Compound, Functional, Remark, Work of separation per unit area [J m⁻²]
"SnSe(100) [Pnma] with a PrScO3(100) overlayer, fit 2", ML-r2SCAN+rVV10, this method failed a lab check, 0.61
"SiC2N4(110) with an YGe(001) overlayer, fit 2", ML-r2SCAN+rVV10, this method failed a lab check, 0.83
"P63/mcm Y5Si3(0001) on Fd-3m MgAl2O4(100), fit 2", ML-r2SCAN+rVV10, this method failed a lab check, 2.73
LaYO3(110) with a TiO2(110) [P42/mnm] overlayer, ML-r2SCAN+rVV10, this method failed a lab check, 1.74
I4/mcm CoSn2(101) on Pnma Sr2Ge(001), ML-r2SCAN+rVV10, this method failed a lab check, 1.26
Immm RbO(001) on P42/mnm TiO2(100), ML-r2SCAN+rVV10, this method failed a lab check, 0.56
MgO2H2(0001) with an Ir3Si4(100) overlayer, ML-r2SCAN+rVV10, this method failed a lab check, 0.62
InN(10-10) with a MgPd(100) overlayer, ML-r2SCAN+rVV10, this method failed a lab check, 2.42
"Au(111) with a NaBr(100) overlayer, fit 2", ML-r2SCAN+rVV10, this method failed a lab check, 0.52
"K2S(110) with a Mg3P2O8(011) overlayer, fit 3", ML-r2SCAN+rVV10, this method failed a lab check, 0.72
tetragonal HfO2(001) with a monoclinic Ga2O3(100) overlayer, ML-r2SCAN+rVV10, this method failed a lab check, 1.12
Bi2MgO6(101) with a CuSe2(010) overlayer, ML-r2SCAN+rVV10, this method failed a lab check, 1.27